Surrogate-model predictions

estimated HSE06 gives the nearest-neighbour configuration of a single Lu atom replacing Mg and substitutional In on the Mg site in rock-salt MgO (remark: shallow levels aren't counted) a transition level above valence band (+2/+1) of 5.52 eV.

ML-predicted HSE06 predicts that the first-neighbour pair formed by the La-on-Al substitution and an extra H atom between lattice sites in zinc-blende AlAs has a binding energy, neutral complex from neutral partners of 0.26 eV.